CuMg2GaTe4 (space group Pnn2) | ML-r2SCAN+rVV10 | κL (avg., isotopically pure, 300 K, r2SCAN-BTE) 5.7 W/(m·K)
BiNb deposited on amorphous Al2O3 | ML-r2SCAN (remark: a learned potential made the glass) | unrelaxed work of separation 0.17 J/m^2
Rb2LiPO4 (space group Cmc2_1) | ML-HSE06 | electronic dielectric constant 2.39
Cs9Mg7Sc7HgSe23 (space group Cmce) | ML-r2SCAN+rVV10 | CBM effective mass 2.8 m_e
Ba4Tc3O10 (space group I4/mmm) | ML-r2SCAN | CBM effective mass 1.06 m_e
KLaAg2B2Se6 (space group P-3) | ML-HSE06 (remark: without LO-TO splitting) | ω_max(Γ) 723 1/cm
ScTi2Ru (space group Immm) | ML-r2SCAN | estimated energy band gap 0.00 eV
EuLu2CdO5 (space group Pnma) | ML-r2SCAN | B0 138 GPa